Q: What does ML-HSE06 give for Ni6SeS3O2 [P1]?
A: The ΔE_f is -0.63 eV per atom.

Task: estimate the ML-r2SCAN, quasi-harmonic to first order result for Sr6ZrO8 [Fm-3m].
Answer: r2SCAN-calculated average linear thermal expansivity at T = 300 K 10.9 10⁻⁶/K

Q: What does ML-r2SCAN give for BiSr2InN4 [Pmn21]?
A: The high-frequency dielectric constant ε_∞ (r2SCAN) is 7.16.

Q: What does ML-r2SCAN, quasi-harmonic to first order give for Ta3Mg2C2 [R-3m]?
A: The r2SCAN-calculated average linear thermal expansivity at T = 300 K is 7.4 10⁻⁶/K.